Approximate values from a learned model for possibly hypothetical materials (not calculations):

ML-DFT-r2SCAN gives CaPtSi (P213) a vibrational free energy (600 K) of -151 meV/atom.